Surrogate-model predictions

We ran surrogate r²SCAN+rVV10 on the α-MoB(001)/rhombohedral zinc metastannate (11-20) interface (remark: this method failed a lab check: work of separation) and found that its work of separation is 1.88 J/m².
We ran surrogate r²SCAN+rVV10 on the orthorhombic FeAl6(100)/hexagonal holmium(10-11) interface and found that its work of separation is 2.81 J/m².
We ran surrogate r²SCAN+rVV10 on I4/mcm CoSn2(110) on Pm-3m PrMg(100) and found that its work of separation is 2.78 J/m².
When the L21 Co2MnGe(100)/orthorhombic BiTi8O7(010) interface is calculated with surrogate r²SCAN+rVV10, the work of separation is 2.95 J/m².
When the ε-Cu15Si4(100)/orthorhombic molybdenum diphosphide (010) interface is calculated with surrogate r²SCAN+rVV10, the work of separation is 2.03 J/m².
We ran surrogate r²SCAN+rVV10 on the cubic cadmium sulfide (110)/tetragonal AlGaAs2(112) [zincblende (110)] interface and found that its work of separation is 1.57 J/m².
We ran surrogate r²SCAN+rVV10 on the CsCl-type NdHg(110)/tetragonal bismuth oxyselenide (103) interface (remark: this method failed a lab check: work of separation) and found that its work of separation is 2.16 J/m².
We ran surrogate r²SCAN+rVV10 on the orthorhombic ruthenium diantimonide (010)/rhombohedral potassium lutetium sulfide (10-11) interface and found that its work of separation is 0.52 J/m².